Surrogate-model predictions

| compound | space group | case | theory | migration barrier [eV] |
|---|---|---|---|---|
| 4H-SiC | P63mc | V(Si)-mediated O(Si) diffusion, q = -1 | ML-r2SCAN | 6.5 |
| β-Si3N4 | P63/m | C(i) migration, q = 0 | ML-estimated r2SCAN | 1.1 |
| zinc-blende ZnS | F-43m | La(i) migration, q = +3 | surrogate r2SCAN | 1.36 |
| HfO2 | P21/c | N migration by the interstitial mechanism, monoclinic, charge +1 | surrogate r2SCAN | 2.17 |
| zircon-type ZrSiO4 | I41/amd | S(i) migration, q = +2 | ML-estimated r2SCAN | 1.33 |
| HfSiO4 | I41/amd | C migration by the interstitial mechanism, zircon-type, charge 0 | ML-estimated r2SCAN | 1.86 |
| Ta | Im-3m | In migration by the vacancy mechanism, bcc, on Ta's site, paired with a vacancy of Ta | ML-predicted r2SCAN | 0.95 |
| bulk 2H-WSe2 | P63/mmc | Pd(i) migration, q = 0 | ML-estimated HSE06 | 1 |
| fluorite-type CoSi2 | Fm-3m | V(Si)-mediated Pt(Si) diffusion | surrogate r2SCAN | 1.88 |
| fluorite-type CaF2 | Fm-3m | V(F)-mediated Cl(F) diffusion, q = +1 | ML-predicted r2SCAN | 1.79 |
| ordered crystalline ZnGaInO4 | P2/m | Sr(i) migration, q = +2 | ML-estimated r2SCAN | 1.36 |
| rutile TiO2 | P42/mnm | As(i) migration, q = +1 | surrogate r2SCAN | 0.84 |
| tetragonal ZrO2 | P42/nmc | Co(i) migration, q = +2 | ML-estimated r2SCAN | 2.17 |
| WC-type TaN | P-6m2 | V(N)-mediated Te(N) diffusion | estimated r2SCAN | 5.49 |
| bixbyite In2O3 | Ia-3 | I(i) migration, q = +3 | ML-r2SCAN | 1.57 |
| HfZrO4 | Pc | B migration by the interstitial mechanism, ordered ferroelectric, charge +1 | ML-r2SCAN | 1.13 |
| Si | - | V(Si)-mediated As(Si) diffusion, q = -2 | ML-predicted r2SCAN | 1.16 |
| GeO2 | P3121 | Ga migration by the interstitial mechanism, α-quartz, charge -1 | ML-estimated r2SCAN | 1.3 |
| θ-Al2O3 | C2/m | Ta(i) migration, q = +5 | ML-r2SCAN | 2.33 |
| zinc-blende BN | F-43m | La(i) migration, q = +3 | ML-predicted r2SCAN | 3.48 |
| AlN | - | Mg(i) migration, q = 0 | ML-estimated r2SCAN | 1.2 |
| bixbyite Sc2O3 | Ia-3 | Pt(i) migration, q = +2 | surrogate HSE06 | 1.9 |
| Ge | - | Re(i) migration, q = -1 | ML-predicted HSE06 | 1.08 |
| hexagonal La2O3 | P-3m1 | Cd(i) migration, q = +2 | ML-estimated r2SCAN | 0.69 |